Estimates for ideal, clean interfaces

tetragonal MnO2(110)/tetragonal CdZnTe2(112) [zincblende (110)] | estimated r2SCAN+rVV10 | work of separation 1.05 J/m2
hexagonal close-packed Os(0001)/palmierite-type Ba3V2O8(01-12) | estimated r2SCAN+rVV10 (remark: this method failed a lab check: work of separation) | work of separation 0.88 J/m2
tetragonal WSi2(101)/L12 ThRh3(100) | estimated r2SCAN+rVV10 | work of separation 5.12 J/m2
cubic TaIr3(111)/B2 LiTl(111) | estimated r2SCAN+rVV10 | work of separation 2.8 J/m2
CuZn(110) on B-ended MoB2(0001) (rhombohedral MoB2 structure) | estimated r2SCAN+rVV10 (remark: this method has passed no lab check, and failed one on pairs that react) | work of separation 2.86 J/m2
P42/mnm GeO2(100) on P63/mmc InGaO3(0001) | estimated r2SCAN+rVV10 | work of separation 0.35 J/m2
cubic RuSi(110)/orthorhombic Si2CN4(100) | estimated r2SCAN+rVV10 | work of separation 1.7 J/m2
monoclinic MoO2(010)/trigonal Li2CeP2(0001) | estimated r2SCAN+rVV10 (remark: this method failed a lab check: work of separation) | work of separation 0.87 J/m2
P63/mmc Ti2GaC(0001) on F-43m SiC(110) | estimated r2SCAN+rVV10 (remark: this method failed a lab check: work of separation) | work of separation 4.5 J/m2
Zr(0001)/Ta2C(0001) stack | estimated r2SCAN+rVV10 (remark: this method has passed no lab check, and failed one on pairs that react) | work of separation 4.59 J/m2
orthorhombic Ge2ON2(110)/cubic MgAl2O4(111) | estimated r2SCAN+rVV10 | work of separation 2.75 J/m2
fcc Cu(111)/orthorhombic HfSi2(010) | estimated r2SCAN+rVV10 | work of separation 3.19 J/m2
cubic MgAu(100)/hexagonal Nb3S4(10-10) | estimated r2SCAN+rVV10 | work of separation 1.69 J/m2
tetragonal ZnCN2(100)/orthorhombic BaCO3(100) | estimated r2SCAN+rVV10 | work of separation 0.82 J/m2
Pm-3m KZnF3(100) on F-43m CuI(110) | estimated r2SCAN+rVV10 | work of separation 0.25 J/m2
Bi(0001)/NaCl(001) stack | estimated r2SCAN+rVV10 (remark: this method failed a lab check: a work of adhesion's change between two substrates) | work of separation 0.22 J/m2
cubic ScPt3(111)/B2 NdHg(111) | estimated r2SCAN+rVV10 | work of separation 3.14 J/m2
trigonal PtSe2(0001)/CsCl-type TiTc(110) | estimated r2SCAN+rVV10 | work of separation 2.16 J/m2
cubic MgAg(100)/tetragonal Ba2HfS4(001) | estimated r2SCAN+rVV10 (remark: this method failed a lab check: work of separation) | work of separation 0.8 J/m2
Pnma ZrPtGe(001) on Pm-3n V3Ge(111) | estimated r2SCAN+rVV10 | work of separation 4.39 J/m2
P-3m1 Sc2C(01-11) on P-3m1 MgI2(01-11) | estimated r2SCAN+rVV10 (remark: this method failed a lab check: work of separation) | work of separation 0.74 J/m2
D0a Cu3Al(100)/cubic Ir(100) | estimated r2SCAN+rVV10 | work of separation 4.88 J/m2
orthorhombic Sb2S3(101)/cubic GaP(110) | estimated r2SCAN+rVV10 | work of separation 0.77 J/m2
body-centered cubic Nb(110)/tetragonal BaNb4O6(100) | estimated r2SCAN+rVV10 | work of separation 3.31 J/m2